Crystal; Theory; Remark; Electron barrier [eV]
rhodium(111)/1L-GeS contact; ML-r2SCAN+rVV10 with HSE06 band edges; this method failed a lab check; 0.89
titanium(11-20)/1L-MoSSe (Se side down) contact; ML-r2SCAN+rVV10 with HSE06 band edges; this method failed a lab check; 0.99
scandium(0001)/1L-HfSe2 contact; ML-r2SCAN+rVV10 with HSE06 band edges; this method failed a lab check; 0.16
arsenic(01-12)/1L-α-In2Se3 (tetrahedral indium down) contact; ML-r2SCAN+rVV10 with HSE06 band edges; this method failed a lab check; 0.53
iridium(100)/1L-WSSe (Se side down) contact; ML-r2SCAN+rVV10 with HSE06 band edges; this method failed a lab check; 1.12
Td-MoTe2/1L-SnO contact; ML-r2SCAN+rVV10 with HSE06 band edges; this method failed a lab check; 2.51
monolayer α-In2Se3 (tetrahedral In down) on TiN(110); ML-r2SCAN+rVV10 with HSE06 band edges; this method failed a lab check; 0.26
molybdenum(111)/1L-antimonene contact; ML-r2SCAN+rVV10 with HSE06 band edges; this method failed a lab check; 1.03
titanium disulfide/1L-WS2 contact; ML-r2SCAN+rVV10 with HSE06 band edges; this method failed a lab check; 1.90
indium(101)/1L-h-BN contact; ML-r2SCAN+rVV10 with HSE06 band edges; this method failed a lab check; 2.52
monolayer BiOI on Td-WTe2; ML-r2SCAN+rVV10 with HSE06 band edges; this method failed a lab check; -0.10
tantalum carbide (100)/1L-SnS contact; ML-r2SCAN+rVV10 with HSE06 band edges; this method failed a lab check; 0.54
monolayer ZrSe2 on CuZn(110); ML-r2SCAN+rVV10 with HSE06 band edges; this method failed a lab check; 0.24
graphite/1L-BiOBr contact; ML-r2SCAN+rVV10 with HSE06 band edges; this method failed a lab check; -0.17
monolayer SnSe on Ni(111); ML-r2SCAN+rVV10 with HSE06 band edges; this method failed a lab check; 0.59
palladium(100)/1L-PbI2 contact; ML-r2SCAN+rVV10 with HSE06 band edges; this method failed a lab check; 1.00
monolayer α-In2Se3 (tetrahedral In down) on Pb(100); ML-r2SCAN+rVV10 with HSE06 band edges; this method failed a lab check; 0.16
rhodium(111)/1L-PbI2 contact; ML-r2SCAN+rVV10 with HSE06 band edges; this method failed a lab check; 0.19
monolayer MoS2 on Ta(110); ML-r2SCAN+rVV10 with HSE06 band edges; this method failed a lab check; 0.88
iron(100)/1L-BiOI contact; ML-r2SCAN+rVV10 with HSE06 band edges; this method failed a lab check; -0.70
nickel disilicide (110)/1L-ZrNCl contact; ML-r2SCAN+rVV10 with HSE06 band edges; this method failed a lab check; 0.27
magnesium(0001)/1L-WSSe (S side down) contact; ML-r2SCAN+rVV10 with HSE06 band edges; this method failed a lab check; 0.34
monolayer Bi2Te3 on V(110); ML-r2SCAN+rVV10 with HSE06 band edges; this method failed a lab check; -0.60
zirconium carbide (100)/1L-MoS2 contact; ML-r2SCAN+rVV10 with HSE06 band edges; this method failed a lab check; 0.17
monolayer WSe2 on Sb(0001); ML-r2SCAN+rVV10 with HSE06 band edges; this method failed a lab check; 0.60
nickel ditelluride/1L-PdSe2 contact; ML-r2SCAN+rVV10 with HSE06 band edges; this method failed a lab check; 0.92
hafnium(0001)/1L-MoTe2 contact; ML-r2SCAN+rVV10 with HSE06 band edges; this method failed a lab check; 0.61
Ti2CCl2/1L-GaS contact; ML-r2SCAN+rVV10 with HSE06 band edges; this method failed a lab check; 1.10
monolayer WS2 on Td-MoTe2; ML-r2SCAN+rVV10 with HSE06 band edges; this method failed a lab check; 0.95
monolayer WSi2N4 on Co(0001); ML-r2SCAN+rVV10 with HSE06 band edges; this method failed a lab check; 1.01
bismuth(01-12)/1L-GeSe contact; ML-r2SCAN+rVV10 with HSE06 band edges; this method failed a lab check; 1.00
magnesium(10-10)/1L-BiOCl contact; ML-r2SCAN+rVV10 with HSE06 band edges; this method failed a lab check; -0.52